Surrogate-model predictions

1. HfSiO4 [I41/amd], Ti at a site normally held by Hf with the Ag_Si substitutional defect as its nearest neighbour: ML-estimated HSE06 (remark: shallow levels aren't counted) thermodynamic charge transition level (0/-1) from the valence band 1.34 eV